Properties predicted by machine learning for real and hypothetical materials:

ML-r²SCAN run on monoclinic Zr2La4C5 [No. 12] finished: shear modulus μ = 44.6 GPa
ML-r²SCAN run on monoclinic ordered Ba0.5Sr0.5SiO3 [No. 15] finished: shear modulus μ = 37.4 GPa
ML-r²SCAN run on trigonal Be4Mg4AsN4 [No. 164] finished: shear modulus μ = 104 GPa
ML-r2SCAN+rVV10 run on orthorhombic Th3Nd2O8Cl2 [No. 60] finished: shear modulus μ = 46.8 GPa
ML-GGA-PBEsol run on tetragonal AuPt4Ho3Y5 [No. 140] finished: shear modulus μ = 21.0 GPa
ML-r²SCAN run on orthorhombic ZnCa8N6 [No. 69] finished: shear modulus μ = 36.3 GPa
ML-r²SCAN run on orthorhombic Rh7Sn8AgMg2 [No. 74] finished: shear modulus μ = 53 GPa
ML-r²SCAN run on hexagonal TiScC2 [No. 194] finished: shear modulus μ = 131 GPa